Rough figures, taken from calculations and perturbed at random

compound & symmetry & system & theory & result \\
\hline
2H-WSe2 & P63/mmc & O-on-Se substitution as a nearest neighbour of a single Ta atom replacing W & approximate HSE06 & reaction energy gain for O_Se(0) + Ta_W(-1) + h⁺ → O_Se–Ta_W(0) 0.38 eV \\
silicon & - & Au_Si-Ga_Si pair & approximate HSE06 & binding energy (positive if they attract) (between neutral defects) 1.56 eV \\